Machine-learning estimates, not calculations

Task: estimate the surrogate r2SCAN+rVV10 result for I4/mmm TiGa3(112) on P-31m CaSb2O6(10-12) (remark: this method failed a lab check: work of separation).
Answer: work of separation 1.92 J/m²

Q: What does surrogate r2SCAN+rVV10 give for Ga₂O₃(011̄2) [R3̄c]/LaFeO₃(110) [Pnma]?
A: The work of separation is 1.92 J/m².

Q: What does surrogate r2SCAN+rVV10 give for Ta₂AlC(0001) [P6₃/mmc]/TaTe₂(201̄) [C2/m]?
A: The work of separation is 1.83 J/m².

Task: estimate the surrogate r2SCAN+rVV10 result for R-3m RbErO2(0001) on P-3m1 AgScSe2(10-10).
Answer: work of separation 0.34 J/m²

Task: estimate the surrogate r2SCAN+rVV10 result for KF(100) [Fm3̄m]/Bi₂GeTe₄(0001) [R3̄m].
Answer: work of separation 0.21 J/m²

Q: What does surrogate r2SCAN+rVV10 give for Pbcn Mo2C(010) on Fm-3m Rb2PbCl6(110) (remark: this method failed a lab check: work of separation)?
A: The work of separation is 1.96 J/m².

Q: What does surrogate r2SCAN+rVV10 give for C2/m TaSb2(001) on Cmcm ZrSi(010)?
A: The work of separation is 2.92 J/m².

Q: What does surrogate r2SCAN+rVV10 give for VB(010) [Cmcm]/ZrTe(101̄1) [P6̄m2]?
A: The work of separation is 3.28 J/m².

Q: What does surrogate r2SCAN+rVV10 give for CoSi(100) [P2₁3]/ScN(100) [Fm3̄m] (remark: this method failed a lab check: work of separation)?
A: The work of separation is 2.49 J/m².

Q: What does surrogate r2SCAN+rVV10 give for HfPdSn(110) [F4̄3m]/GdScO₃(100) [Pnma]?
A: The work of separation is 1.81 J/m².

Task: estimate the surrogate r2SCAN+rVV10 result for K(100) [Im3̄m]/MoO₂(001) [P4₂/mnm].
Answer: work of separation 0.93 J/m²

Task: estimate the surrogate r2SCAN+rVV10 result for F-43m GaAs(100) on P4/nmm SmSF(001).
Answer: work of separation 0.75 J/m²

Q: What does surrogate r2SCAN+rVV10 give for Ho₂O₂Se(011̄1) [P3̄m1]/CaGa₂As₂(101̄4) [R3̄m]?
A: The work of separation is 0.74 J/m².

Q: What does surrogate r2SCAN+rVV10 give for ThNi₂(0001) [P6/mmm]/NbSe₂(0001) [P6₃/mmc]?
A: The work of separation is 2.44 J/m².

Task: estimate the surrogate r2SCAN+rVV10 result for NaCl(100) [Fm3̄m]/SiSe₂(110) [Ibam].
Answer: work of separation 0.16 J/m²

Task: estimate the surrogate r2SCAN+rVV10 result for Cu₂O(110) [Pn3̄m]/FeSi(110) [P2₁3].
Answer: work of separation 2.72 J/m²

Q: What does surrogate r2SCAN+rVV10 give for Fm-3m Pd(110) on I41md TaAs(101)?
A: The work of separation is 3.52 J/m².

Q: What does surrogate r2SCAN+rVV10 give for Ra(110) [Im3̄m]/WN(101̄0) [P6̄m2]?
A: The work of separation is 1.8 J/m².

Task: estimate the surrogate r2SCAN+rVV10 result for ErSb(100) [Fm3̄m]/V₂AlC(0001) [P6₃/mmc].
Answer: work of separation 2.67 J/m²

Q: What does surrogate r2SCAN+rVV10 give for R32 Ni3S2(10-11) on P6/mmm YCu5(11-21)?
A: The work of separation is 2.27 J/m².

Task: estimate the surrogate r2SCAN+rVV10 result for FePt(101) [P4/mmm]/InNbO₄(010) [P2/c] (remark: this method failed a lab check: work of separation).
Answer: work of separation 1.33 J/m²

Task: estimate the surrogate r2SCAN+rVV10 result for Ti₈C₅(011̄2) [R3̄m]/Zr₃AlN(021) [Cmcm].
Answer: work of separation 3.37 J/m²

Q: What does surrogate r2SCAN+rVV10 give for ZrNi₃(0001) [P6₃/mmc]/FeRh(100) [Pm3̄m]?
A: The work of separation is 4.13 J/m².

Q: What does surrogate r2SCAN+rVV10 give for C2/c Nb2O5(100) on P3121 GaPO4(10-10)?
A: The work of separation is 1.02 J/m².